# Surrogate-model predictions for known or invented materials (not calculations)

ML-r2SCAN with HSE06's shift run on a-Ti19.3Zr14O66.7 (remark: a learned potential made the glass; this method failed a lab check) finished: estimated Tauc gap = 4.17 eV
ML-r2SCAN with HSE06's shift run on amorphous 60.6SiO2-21.2Y2O3-18.2ZrO2 (mol%) (remark: a learned potential made the glass; this method failed a lab check) finished: estimated Tauc gap = 5.80 eV
ML-r2SCAN with HSE06's shift run on amorphous 86.8SiO2-9.9B2O3-3.3CaO (mol%) (remark: a learned potential made the glass; this method failed a lab check) finished: estimated Tauc gap = 7.84 eV
ML-r2SCAN with HSE06's shift run on amorphous Si72Ta12P8La8 oxide (remark: a learned potential made the glass; this method failed a lab check) finished: estimated Tauc gap = 5.71 eV
ML-r2SCAN with HSE06's shift run on a-Al31.6Ga8.4O60 (remark: a learned potential made the glass; this method failed a lab check) finished: estimated Tauc gap = 4.68 eV
ML-r2SCAN with HSE06's shift run on a-Mg21.2Si13.7Al6.6O58.5 (remark: a learned potential made the glass; this method failed a lab check) finished: estimated Tauc gap = 5.52 eV
ML-r2SCAN with HSE06's shift run on amorphous Al49Si27Ge24 oxide (remark: a learned potential made the glass; this method failed a lab check) finished: estimated Tauc gap = 5.06 eV
ML-r2SCAN with HSE06's shift run on amorphous silver-indium-silicon-phosphorus alloy (73 at.% Ag, 10 at.% In, 10 at.% Si and 7 at.% P) (remark: a learned potential made the glass; this method failed a lab check) finished: estimated Tauc gap = 1.75 eV
ML-r2SCAN with HSE06's shift run on amorphous germanium-tellurium-selenium-sulfur (6 at.% Ge, 5 at.% Te, 13 at.% Se and 76 at.% S) (remark: a learned potential made the glass; this method failed a lab check) finished: estimated Tauc gap = 1.94 eV
ML-r2SCAN with HSE06's shift run on amorphous silicon-sulfur (49 at.% Si and 51 at.% S) (remark: a learned potential made the glass; this method failed a lab check) finished: estimated Tauc gap = 2.20 eV
ML-r2SCAN with HSE06's shift run on amorphous Ge81Sc19 oxynitride with 27% N (remark: a learned potential made the glass; this method failed a lab check) finished: estimated Tauc gap = 3.78 eV
ML-r2SCAN with HSE06's shift run on amorphous germanium-selenium-sulfur (16 at.% Ge, 71 at.% Se and 13 at.% S) (remark: a learned potential made the glass; this method failed a lab check) finished: estimated Tauc gap = 1.77 eV
ML-r2SCAN with HSE06's shift run on a-Bi26.8La13.2O60 (remark: a learned potential made the glass; this method failed a lab check) finished: estimated Tauc gap = 3.11 eV
ML-r2SCAN with HSE06's shift run on amorphous Fe58B42 oxynitride with 10% N (remark: a learned potential made the glass; this method failed a lab check) finished: estimated Tauc gap = 3.98 eV
ML-r2SCAN with HSE06's shift run on amorphous zinc-antimony-tellurium-sulfur (4 at.% Zn, 33 at.% Sb, 31 at.% Te and 32 at.% S) (remark: a learned potential made the glass; this method failed a lab check) finished: estimated Tauc gap = 0.95 eV
ML-r2SCAN with HSE06's shift run on amorphous Ti75Al20Ca5 oxide (remark: a learned potential made the glass; this method failed a lab check) finished: estimated Tauc gap = 4.10 eV
ML-r2SCAN with HSE06's shift run on amorphous germanium-tellurium-selenium (33 at.% Ge, 49 at.% Te and 18 at.% Se) (remark: a learned potential made the glass; this method failed a lab check) finished: estimated Tauc gap = 0.66 eV
ML-r2SCAN with HSE06's shift run on amorphous antimony-tellurium-selenium (46 at.% Sb, 26 at.% Te and 28 at.% Se) (remark: a learned potential made the glass; this method failed a lab check) finished: estimated Tauc gap = 0.76 eV
ML-r2SCAN with HSE06's shift run on a-Te16.8Nb12.8Ti1.6O68.8 (remark: a learned potential made the glass; this method failed a lab check) finished: estimated Tauc gap = 3.65 eV
ML-r2SCAN with HSE06's shift run on amorphous tantalum-germanium-antimony (44 at.% Ta, 16 at.% Ge and 40 at.% Sb) (remark: a learned potential made the glass; this method failed a lab check) finished: estimated Tauc gap = 1.83 eV
ML-r2SCAN with HSE06's shift run on amorphous Ge5Te47Se48 (remark: a learned potential made the glass; this method failed a lab check) finished: estimated Tauc gap = 0.78 eV
ML-r2SCAN with HSE06's shift run on amorphous tantalum-germanium-tellurium (17 at.% Ta, 20 at.% Ge and 63 at.% Te) (remark: a learned potential made the glass; this method failed a lab check) finished: estimated Tauc gap = 0.91 eV
ML-r2SCAN with HSE06's shift run on amorphous Nb80P13Ta7 oxide (remark: a learned potential made the glass; this method failed a lab check) finished: estimated Tauc gap = 4.18 eV
ML-r2SCAN with HSE06's shift run on a-La37.6Bi2.4O60 (remark: a learned potential made the glass; this method failed a lab check) finished: estimated Tauc gap = 4.04 eV
ML-r2SCAN with HSE06's shift run on a-Zn26.8W8.7Ge3.9O60.6 (remark: a learned potential made the glass; this method failed a lab check) finished: estimated Tauc gap = 3.81 eV
ML-r2SCAN with HSE06's shift run on amorphous germanium-silicon-tellurium (29 at.% Ge, 27 at.% Si and 44 at.% Te) (remark: a learned potential made the glass; this method failed a lab check) finished: estimated Tauc gap = 0.69 eV
ML-r2SCAN with HSE06's shift run on amorphous Sb69Ti31 oxide (remark: a learned potential made the glass; this method failed a lab check) finished: estimated Tauc gap = 3.62 eV
ML-r2SCAN with HSE06's shift run on amorphous Al78Te17Zr5 oxide (remark: a learned potential made the glass; this method failed a lab check) finished: estimated Tauc gap = 4.45 eV
ML-r2SCAN with HSE06's shift run on amorphous Cu51Si41Zr8 oxide (remark: a learned potential made the glass; this method failed a lab check) finished: estimated Tauc gap = 4.27 eV
ML-r2SCAN with HSE06's shift run on a-Al34B11.3O27.9N26.8 (remark: a learned potential made the glass; this method failed a lab check) finished: estimated Tauc gap = 4.68 eV
ML-r2SCAN with HSE06's shift run on amorphous germanium-tellurium-selenium (26 at.% Ge, 52 at.% Te and 22 at.% Se) (remark: a learned potential made the glass; this method failed a lab check) finished: estimated Tauc gap = 0.79 eV
ML-r2SCAN with HSE06's shift run on a-Zr42.4O2.9N54.7 (remark: a learned potential made the glass; this method failed a lab check) finished: estimated Tauc gap = 2.65 eV